Rough figures, taken from calculations and perturbed at random.

The unrelaxed separation energy per unit area for the MoSi₂(110)/1L α-In₂Se₃ (octahedral In down) contact, according to approximate r2SCAN+rVV10, is 0.9 J/m².
For crystalline TiZrN2 on amorphous ZrO2 with 2 O/nm² between them (remark: a learned potential made the glass), the unrelaxed interfacial separation energy per unit area expected from approximate DFT (r2SCAN) is 3.9 J/m².
As for W3Al on amorphous ZrO2 (remark: a learned potential made the glass), the unrelaxed interfacial separation energy per unit area with approximate DFT (r2SCAN) comes out at about 2.9 J/m².
The approximate r2SCAN+rVV10 number for the unrelaxed separation energy per unit area of the Ti(101̄1)/1L MoSe₂ contact (remark: the sheet didn't stay whole) is about 2.67 J/m².
The short answer is that the approximate DFT (r2SCAN) unrelaxed interfacial separation energy per unit area for Y on top of HfO₂ (remark: a learned potential made the glass) is about 3.52 J/m².
Density functional theory with approximate r2SCAN+rVV10 puts the unrelaxed separation energy per unit area for monolayer BiOI on 1T-TaS2 at about 0.1 J/m².
Question: For Zr3In on amorphous ZrO2 (remark: a learned potential made the glass), what is the unrelaxed interfacial separation energy per unit area in approximate DFT (r2SCAN)? Answer: about 3.39 J/m².
Here the unrelaxed interfacial separation energy per unit area for crystalline Zr₃WN₄ on top of HfSiO₄, with 2 O/nm² at the interface (remark: a learned potential made the glass) is given by approximate DFT (r2SCAN) as about 3.09 J/m².
Entry for Sb3Fe on amorphous SiO2 (remark: a learned potential made the glass): approximate DFT (r2SCAN) unrelaxed interfacial separation energy per unit area = 0.09 J/m².
Going by approximate DFT (r2SCAN), the unrelaxed interfacial separation energy per unit area for Pd₃Ag on top of SiO₂ (remark: a learned potential made the glass) should be about 0.1 J/m².
The approximate DFT (r2SCAN) functional places the unrelaxed interfacial separation energy per unit area for largely disordered Cd3Lu on amorphous ZrO2 with 4.5 O/nm² between them (remark: a learned potential made the glass) at about 4.2 J/m².
